Read every value below as a machine-learned estimate of what the stated method would give, not as a calculation or measurement. Some random noise has been added.

[ML-estimated r²SCAN] The interfacial segregation energy for an interface between TaPt2 and Si(100) containing a substitutional B atom (remark: an idealized interface) is -0.46 eV.
We report the ML-estimated r²SCAN solute segregation energy (energy with the dopant at its preferred interface site less that with it in the semiconductor) for substitutional B at the Er3Si5/Ge(100) interface (remark: an idealized interface) as -0.6 eV.
Going by ML-estimated r²SCAN, the interface segregation energy (referenced to the dopant inside the semiconductor, negative if the best interface site attracts it) for the Ta2AlC/Si(111) heterointerface hosting one Fe atom in an interstitial position (remark: an idealized interface) should be about -2.5 eV.
Result for the Tl (hcp)/Ge(110) heterointerface hosting an interstitial Zr atom (remark: an idealized interface), ML-estimated r²SCAN level, segregation energy: -2.13 eV.
What does ML-estimated r²SCAN give for the interfacial segregation energy (energy at the preferred interface site, taking the semiconductor interior as zero) of one Zr atom in an interstitial position at the interface of Si(100) with an overlayer of PdSn3 (remark: an idealized interface)? -2.0 eV.
We consider the Al interstitial at the boundary between Ge(100) and a film of Ta5Si3 (remark: an idealized interface), for which the ML-estimated r²SCAN segregation energy per atom (most stable interface position minus a position inside the semiconductor) is -2.9 eV.
Based on ML-estimated r²SCAN, the interfacial segregation energy for W at an interstitial site where NbGe2 (CrSi2 type) meets Si(111) (remark: an idealized interface) is estimated at about -2.6 eV.
What does ML-estimated r²SCAN give for the interface segregation energy (lowest-energy interface site minus semiconductor bulk site) of the Zr interstitial at the Zr5Te4/Si(110) interface (remark: an idealized interface)? -3.22 eV.
If ML-estimated r²SCAN is used for Mg at a site normally held by Si in the interfacial region of Sc3Si5/SiGe(100) (remark: an idealized interface), the resulting energy of segregation (dopant at the optimal interface site minus dopant in the semiconductor) is -1.8 eV.
